According to ML-r2SCAN, Sr3Mg3Ti2Sn3O16 [No. 2] (remark: without LO-TO splitting) has a highest zone-center phonon of 743 cm-1.
At the ML-r2SCAN level, K6BaV3PO14 [No. 5] (remark: without LO-TO splitting) shows a highest zone-center phonon of 1018 cm-1.
According to ML-r²SCAN+U, MgPdO3 [R-3] (remark: without LO-TO splitting) has a highest zone-center phonon of 640 cm-1.
According to ML-PBEsol+U, Gd4Tm2Fe12O27 [No. 55] (remark: without LO-TO splitting) has a highest zone-center phonon of 717 cm-1.
According to ML-r2SCAN, C10H17NO6 [No. 4] (remark: without LO-TO splitting) has a highest zone-center phonon of 3289 cm-1.
According to ML-r²SCAN+rVV10, Rb2AgVSe4 [No. 70] (remark: without LO-TO splitting) has a highest zone-center phonon of 365 cm-1.
According to ML-r²SCAN+U, Ni2TaTeY6 [No. 146] (remark: without LO-TO splitting) has a highest zone-center phonon of 193 cm-1.
At the ML-r²SCAN+U level, Ba2DyFeO6 [No. 5] (remark: without LO-TO splitting) shows a highest zone-center phonon of 716 cm-1.
At the ML-r²SCAN+rVV10 level, Hf12Mn9Ir2Rh [No. 10] (remark: without LO-TO splitting) shows a highest zone-center phonon of 276 cm-1.
According to ML-r2SCAN, ordered GaAgHgSe2.25S0.75 [No. 4] (remark: without LO-TO splitting) has a highest zone-center phonon of 327 cm-1.
At the ML-r²SCAN+rVV10 level, BaRa2Cd3Si3O12 [No. 2] (remark: without LO-TO splitting) shows a highest zone-center phonon of 978 cm-1.
At the ML-r²SCANh level, K6Ge10O23 [No. 38] (remark: without LO-TO splitting) shows a highest zone-center phonon of 971 cm-1.
According to ML-HSE06, NiHfTa2O8 [No. 113] (remark: without LO-TO splitting) has a highest zone-center phonon of 891 cm-1.
At the ML-r2SCAN level, Ra4GeZnMo2O12 [P4/m] (remark: without LO-TO splitting) shows a highest zone-center phonon of 775 cm-1.
According to ML-r²SCAN+U, Y7HfCo7PtO32 [P-1] (remark: without LO-TO splitting) has a highest zone-center phonon of 755 cm-1.
According to ML-r2SCAN, CsZnScF6 [No. 74] (remark: without LO-TO splitting) has a highest zone-center phonon of 581 cm-1.